However they are worded, all statements below give machine-learned estimates of the named method's results, not calculations or measurements. Some random noise has been added.

The estimated hybrid DFT (HSE06) result for the pairing energy (isolated defects minus complex) for neutral defects of Se on P's site next to Ta on In's site in zinc-blende InP (F-43m) is 0.41 eV.
The value we adopt for the estimated hybrid DFT (HSE06) E_b for neutral defects (energy cost of separating the pair) of yttrium substituting for magnesium paired with a vacancy on the magnesium sublattice (Y_Mg–V_Mg) in rock-salt magnesium monoxide is 5.4 eV.
The value we adopt for the estimated hybrid DFT (HSE06) binding energy (positive if they attract) (between neutral defects) of interstitial Ag next to interstitial C in zinc-blende ZnSe (F-43m) is about 2.27 eV.
Note on P on B's site next to interstitial C in cubic BAs (F-43m): binding energy (neutral defects, isolated defects minus complex) with estimated hybrid DFT (HSE06) is 0.86 eV.
For a system consisting of a boron atom occupying a gallium lattice site paired with an interstitial manganese atom ($\mathrm{B_{Ga}}$–$\mathrm{Mn_{i}}$) in InGaZnO$_4$ (IGZO) (P2/m, alloy in an ordered configuration), the estimated hybrid DFT (HSE06) binding energy (positive if they attract) (between neutral defects) is 1.5 eV.
The predicted binding energy (positive if they attract) (between neutral defects) for Na on Sn's site next to interstitial H in alpha-SnO (P4/nmm), using estimated hybrid DFT (HSE06), is 0.9 eV.
Next is a vacancy–P defect pair (V(La)–P(Al)) in rhombohedral LaAlO₃, where estimated hybrid DFT (HSE06) puts the association energy for neutral defects (positive means attraction) at about 5.7 eV.
Density functional theory with estimated hybrid DFT (HSE06) puts the pairing energy (neutral defects, positive if bound) for the Zn_Be–Vac_O center in wurtzite beryllium monoxide at 0.4 eV.
Within estimated hybrid DFT (HSE06), the binding energy (positive if they attract) (between neutral defects) for the complex formed by substitutional silicon on the oxygen site and the nickel interstitial in Cu2O (dicopper oxide) (#224) comes to 1.9 eV.
For As on Si's site next to Cr on Si's site in 4H-SiC (P63mc), we find the estimated hybrid DFT (HSE06) pair binding energy (neutral pair from neutral constituents, positive if bound) to be about 2.7 eV.
Estimated binding energy (positive if they attract) (between neutral defects) for the Mo-Na pair (Mo_Al–Na_i) in corundum (alumina) (estimated hybrid DFT (HSE06)): 0.9 eV.
In this work, the pairing energy for neutral defects (> 0 is attractive) for the Mo_Y–N_O pair in cubic yttrium oxide at the estimated hybrid DFT (HSE06) level is 2.1 eV.
